Pna21 CdP2(100)/Pnma GdScO3(100) interface by ML-r²SCAN+rVV10 with HSE06 band edges (remark: 4f levels left out) => valence band discontinuity ΔE_v (positive if higher in CdP2) 2.44 eV